A fitted model's guesses for materials that may not exist (not first-principles results):

With ML-r²SCAN+rVV10, we obtain for Ga2GeBr8 (space group C2/m) a hole effective mass mp* of 2.65 m0.

With ML-r²SCAN+rVV10, we obtain for C14H12I4 (space group I23) a hole effective mass mp* of 4.3 m0.

With ML-r²SCAN+rVV10, we obtain for ThAcO2N (space group P-3m1) a hole effective mass mp* of 1.60 m0.

With ML-DFT-r2SCAN, we obtain for CaNaPO4 (space group Cmcm) a hole effective mass mp* of 2.90 m0.

Calculations on AgTcCsF6 (space group Cccm) with ML-DFT-r2SCAN yield a hole effective mass mp* of 16.4 m0.

With ML-DFT-r2SCAN, we obtain for Ag2BaF8 (space group P-3) a hole effective mass mp* of 7.0 m0.

With ML-DFT-r2SCAN, we obtain for CaNbF6 (space group I-42m) a hole effective mass mp* of 22.2 m0.

Calculations on Pr5Br2Cl3O5 (space group I4/mmm) with ML-r²SCAN+rVV10 yield a hole effective mass mp* of 2.17 m0.